A fitted model's guesses for real and hypothetical materials (not first-principles results):

Calculations on amorphous Te88Sc9La3 oxynitride with 18% N with ML-r2SCAN (remark: a learned potential made the glass) yield an energy of formation of -1.5 eV atom⁻¹. With ML-HSE06, we obtain for the (112) surface of tetragonal B<sub>2</sub>NP (P-4m2, tetragonal) (from the bulk band edges) an ionization potential (IP) of 6.0 eV. Calculations on monoclinic Li<sub>4</sub>Sr<sub>4</sub>Sb<sub>3</sub>As (Pm, monoclinic) with ML-r2SCAN, averaged at 300 K, over all directions yield an average effective mass of holes of 0.4 m0. Calculations on orthorhombic Sr<sub>2</sub>Ta<sub>2</sub>O<sub>7</sub> (strontium pyrotantalate) (Ima2, orthorhombic) with ML-r2SCAN yield a low-frequency dielectric constant of 53.